{"compound": "Al2Ir2Ba", "space_group": "P4/nmm, tetragonal", "method": "ML-r²SCAN", "unscreened plasma frequency [eV]": 3.59}
{"compound": "AlOI", "space_group": "Imm2", "method": "ML-r2SCAN+rVV10", "ΔHf [eV/atom]": -2.07}
{"compound": "Ca3MgTe4", "space_group": "P-43m, cubic", "system": "Mg_i migration, ion charge: 2, path: the easiest", "method": "ML-HSE06 on a learned potential's paths", "migration barrier [eV]": 0.53}
{"compound": "SnGe7Te8", "space_group": "R3m", "system": "neutral Sn vacancy, Sn-rich", "method": "ML-r2SCAN+rVV10", "ΔEf [eV]": 0.11}
{"compound": "Mg0.53Si0.47O0.78N0.46 glass", "method": "ML-r2SCAN+rVV10", "remark": "a learned potential made the glass", "Young's modulus [GPa]": 140}
{"compound": "Li4Gd3LuO8", "space_group": "P21", "method": "ML-r²SCAN", "ε(0)": 18.5}
{"compound": "Ag6Co", "space_group": "Cmcm, orthorhombic", "system": "(110)-oriented surface", "method": "ML-r²SCAN", "electron work function [eV]": 4.27}
{"compound": "ScNiF5", "space_group": "C2/c, monoclinic", "method": "ML-r2SCAN+U", "remark": "without LO-TO splitting", "top zone-centre optical mode [cm^-1]": 604}
{"compound": "Hf2Ti2Al3", "space_group": "P6/mmm", "method": "ML-r²SCAN", "estimated energy gap [eV]": 0.00}
{"compound": "Ca2Mg6ZnN6", "space_group": "P63/mmc", "system": "neutral N vacancy, N-rich", "method": "ML-r²SCAN", "ΔEf [eV]": 3.17}
{"compound": "C2/m Ga2O3(100) on Pmna PdP2O6(010)", "method": "ML-r2SCAN+rVV10 with HSE06 band edges", "barrier height for holes going from Ga2O3 to PdP2O6 [eV]": 1.14}
{"compound": "Ni18Mn2ScHf3", "space_group": "P4/mmm, tetragonal", "method": "ML-r²SCAN", "unscreened plasma frequency [eV]": 2.98}